Machine-learning estimates, not calculations

| compound | symmetry | case | method | remark | result |
|---|---|---|---|---|---|
| zinc-blende GaAs | F-43m | aluminum–lithium complex (Al_Ga–Li_Ga) | ML-DFT-HSE06 | - | binding energy Eb (positive = bound) for Al_Ga (q = 0) + Li_Ga (q = -1) → (Al_Ga–Li_Ga) (q = -1) 0.02 eV |
| rock-salt MgO | - | lithium–nitrogen complex (Li_Mg–Nᵢ) | ML-predicted DFT-HSE06 | - | binding energy Eb (positive = bound) for Li_Mg (q = -1) + Nᵢ (q = -1) → (Li_Mg–Nᵢ) (q = -2) -0.26 eV |
| monoclinic Ga₂O₃ | - | carbon–molybdenum complex (C_O–Mo_Ga) | ML-predicted DFT-HSE06 | - | binding energy Eb (positive = bound) for C_O (q = 0) + Mo_Ga (q = 0) → (C_O–Mo_Ga) (q = 0) 0.9 eV |
| HfZrO4 | Pc | interstitial N next to interstitial O, an ordered alloy | surrogate DFT-HSE06 | - | binding energy Eb (positive = bound) for Nᵢ (q = -1) + Oᵢ (q = -2) → (Nᵢ–Oᵢ) (q = -3) 0.3 eV |
| wurtzite BeO | - | magnesium–carbon complex (Mg_Be–Cᵢ) | estimated DFT-HSE06 | - | binding energy Eb (positive = bound) for Mg_Be (q = 0) + Cᵢ (q = -2) → (Mg_Be–Cᵢ) (q = -2) 1.11 eV |
| diamond cubic Si | - | nitrogen–iron complex (N_Si–Feᵢ) | ML-DFT-HSE06 | - | binding energy Eb (positive = bound) for Fermi energy at the valence band edge 0.55 eV |
| cubic diamond (C) | - | magnesium–ruthenium complex (Mg_C–Ru_C) | ML-DFT-HSE06 | shallow levels aren't counted | charge-state transition level (2+/+) referenced to the VBM 1.29 eV |
| α-Al₂O₃ | - | copper–nickel complex (Cuᵢ–Niᵢ) | ML-DFT-HSE06 | shallow levels aren't counted | charge-state transition level (5+/4+) referenced to the VBM 0.35 eV |
| monoclinic ZrO2 | P21/c | Ga on Zr's site next to W on Zr's site | surrogate DFT-HSE06 | shallow levels aren't counted | charge-state transition level (+/0) referenced to the VBM 3.24 eV |
| α-quartz SiO2 | P3221 | F on O's site next to O on Si's site | ML-predicted DFT-HSE06 | shallow levels aren't counted | charge-state transition level (0/-) referenced to the VBM 3.62 eV |
| cubic Y2O3 | Ia-3 | Al on Y's site next to Sc on Y's site | ML-predicted DFT-HSE06 | shallow levels aren't counted | charge-state transition level (+/0) referenced to the VBM 0.93 eV |
| rhombohedral LaAlO₃ | R-3c | tungsten–cobalt complex (W_La–Coᵢ) | surrogate DFT-HSE06 | - | binding energy Eb (positive = bound) for W_La (q = -1) + Coᵢ (q = 0) → (W_La–Coᵢ) (q = -1) 1.89 eV |
| 2H-MoS2 | P63/mmc | As on S's site next to Zr on Mo's site | ML-DFT-HSE06 | shallow levels aren't counted | charge-state transition level (0/-) referenced to the VBM 0.25 eV |
| zinc-blende GaSb | - | diffusion of interstitial zirconium, q=+2 | ML-estimated DFT-HSE06 | - | migration barrier 1.55 eV |
| hexagonal La₂O₃ | - | carbon–silicon complex (C_O–Si_La) | estimated DFT-HSE06 | - | binding energy Eb (positive = bound) for C_O (q = +6) + Si_La (q = +1) → (C_O–Si_La) (q = +7) 0.93 eV |
| monoclinic HfO₂ | P2₁/c | tantalum–beryllium complex (Ta_Hf–Beᵢ) | ML-DFT-HSE06 | shallow levels aren't counted | charge-state transition level (-/2-) referenced to the VBM 5.59 eV |
| BN | F-43m | Si on B's site next to interstitial K | surrogate DFT-HSE06 | shallow levels aren't counted | charge-state transition level (2+/0) referenced to the VBM 4.49 eV |
| rutile (TiO₂) | - | aluminum–silicon complex (Al_Ti–Si_O) | surrogate DFT-HSE06 | shallow levels aren't counted | charge-state transition level (-/2-) referenced to the VBM 2.87 eV |
| ZnTe | F-43m | nitrogen–antimony complex (N_Te–Sb_Zn) | surrogate DFT-HSE06 | shallow levels aren't counted | charge-state transition level (-/2-) referenced to the VBM 1.75 eV |
| InGaZnO4 | P2/m | Y on Zn's site next to Zn on Ga's site, an ordered alloy | surrogate DFT-HSE06 | - | binding energy Eb (positive = bound) for neutral pair from neutral constituents 2.81 eV |
| β-Si₃N₄ | - | diffusion of interstitial carbon, q=-2 | estimated DFT-HSE06 | - | migration barrier 1.08 eV |
| α-Ge | - | carbon–sodium complex (Cᵢ–Naᵢ) | ML-predicted DFT-HSE06 | - | binding energy Eb (positive = bound) for neutral pair from neutral constituents 0.93 eV |
| WS2 | P63/mmc | Hf migration by the interstitial mechanism, bulk 2H, charge +2 | surrogate DFT-HSE06 | - | migration barrier 1.52 eV |
| 4H-SiC | - | phosphorus–palladium complex (P_Si–Pd_C) | ML-predicted DFT-HSE06 | shallow levels aren't counted | charge-state transition level (0/-) referenced to the VBM 2.3 eV |